Surrogate-model predictions

Q: What does estimated r2SCAN+rVV10 give for GeSe(100) (Pnma) with a Ti₅Te₄(110) (I4/m) overlayer (remark: this method failed a lab check: work of separation)?
A: The work of separation is 0.5 J/m².

Q: What does estimated r2SCAN+rVV10 give for P63/mmc Hf(0001) on Cmc21 Bi2SiO5(100) (remark: this method failed a lab check: work of separation)?
A: The work of separation is 5.2 J/m².

Task: estimate the estimated r2SCAN+rVV10 result for Mo₂B(001) (I4/mcm) with a PdCu₃(100) (Pm-3m) overlayer.
Answer: work of separation 4.5 J/m²

Task: estimate the estimated r2SCAN+rVV10 result for RbSmO₂(10-14) (R-3m) with a Ga₂O₃(10-11) (R-3c) overlayer.
Answer: work of separation 1.4 J/m²

Q: What does estimated r2SCAN+rVV10 give for LiGa(111) (Fd-3m) with a WSi₂(001) (I4/mmm) overlayer?
A: The work of separation is 1.9 J/m².

Q: What does estimated r2SCAN+rVV10 give for Pt(001) bonded to rock salt-type TiC(001) (remark: this method has passed no lab check, and failed one on pairs that react)?
A: The work of separation is 3.4 J/m².

Task: estimate the estimated r2SCAN+rVV10 result for Au(111) (Fm-3m) with a Zr₃AlN(001) (Cmcm) overlayer.
Answer: work of separation 3.3 J/m²

Q: What does estimated r2SCAN+rVV10 give for BaMoO₃(100) (Pm-3m) with a Ca(100) (Fm-3m) overlayer?
A: The work of separation is 2.9 J/m².

Q: What does estimated r2SCAN+rVV10 give for TaIr₃(111) (Pm-3m) with a RuB₂(001) (Pmmn) overlayer?
A: The work of separation is 4.4 J/m².

Task: estimate the estimated r2SCAN+rVV10 result for MgI₂(0001) (P-3m1) with a FePt(100) (P4/mmm) overlayer (remark: this method failed a lab check: work of separation).
Answer: work of separation 0.5 J/m²

Q: What does estimated r2SCAN+rVV10 give for Fm-3m LaP(100) on P4/nmm CaHI(001)?
A: The work of separation is 0.2 J/m².

Q: What does estimated r2SCAN+rVV10 give for NbTe₄(110) (P4/mcc) with a ZrSi(010) (Cmcm) overlayer?
A: The work of separation is 0.9 J/m².

Task: estimate the estimated r2SCAN+rVV10 result for HfRu(100) (Pm-3m) with a MgB₂(10-11) (P6/mmm) overlayer.
Answer: work of separation 4 J/m²

Q: What does estimated r2SCAN+rVV10 give for AgMg(110) bonded to Si-terminated A15-type V₃Si(111) (remark: this method has passed no lab check, and failed one on pairs that react)?
A: The work of separation is 2.3 J/m².

Task: estimate the estimated r2SCAN+rVV10 result for Ga₂Te₅(100) (I4/m) with an AlB₂(10-12) (P6/mmm) overlayer (remark: this method failed a lab check: work of separation).
Answer: work of separation 0.7 J/m²

Q: What does estimated r2SCAN+rVV10 give for MgAl₂O₄(100) (Fd-3m) with a Mg₂NF(001) (I4₁/amd) overlayer?
A: The work of separation is 1.6 J/m².